Estimated by a model fitted to DFT

Within ML-HSE06, O on N's site next to W on B's site in BN in F-43m is found to have a pair binding energy at total charge -1 of 2.94 eV.

Si in place of one As atom paired with a Sr atom occupying a Ga site in zinc-blende GaAs in F-43m was studied in estimated HSE06, where its binding energy (positive if they attract) (between neutral defects) equals 0.67 eV.

A defect pair of the vanadium interstitial and the hydrogen interstitial in wurtzite GaN was studied in ML-estimated DFT-HSE06, where its binding energy (positive if they attract) (H_i(-1) + vanadium_i(+1) → H_i–vanadium_i(0)) equals 1.6 eV.

Within surrogate HSE06, N at an interstitial site immediately neighbouring S occupying one O site in bromellite (BeO) is found to have a binding energy (positive if they attract) (Fermi level at the conduction band's bottom) of 0 eV.

The Au_Si-Pt_Si complex in c-Si was studied in estimated HSE06, where its neutral binding energy equals 1.48 eV.

A nearest-neighbor pair of Zn in place of one Si atom and Mg on the Si site in β-Si3N4 was studied in estimated HSE06, where its pair binding energy at total charge +1 equals 1.08 eV.

A nearest-neighbor pair of a Fe_i interstitial and an Y atom occupying a Si site in α-quartz SiO2 was studied in ML-predicted HSE06, where its complex binding energy with E_F at mid-gap equals 1.64 eV.

Within estimated HSE06, a complex of zirconium substituting for hafnium and a cobalt atom at an interstitial site in monoclinic HfO2 is found to have a fixed-charge binding energy for Zr_Hf(0) + Co_i(+2) → Zr_Hf–Co_i(+2) of 0.01 eV.